Neural-network predictions (not simulated directly)

Q: What does ML-r²SCAN give for PtPb4 on GaN(000-1)?
A: The interface energy is 1.5 J/m².

Q: What does ML-r²SCAN give for GaP(100) with a Co overlayer?
A: The interface energy is 1.5 J/m².

Q: What does ML-r²SCAN give for 3C-SiC(100) with a ZrNi3 overlayer?
A: The interface energy is 1.4 J/m².

Q: What does ML-r²SCAN give for AlGaSb2(001) with an Au3Cu overlayer?
A: The interface energy is 0.2 J/m².